Estimated by a model fitted to DFT

Task: estimate the surrogate r²SCAN+rVV10 result for L12 VRh3(100) on an orthorhombic Ta3N5(001) substrate (remark: this method failed a lab check: work of separation).
Answer: separation work 3.25 J/m²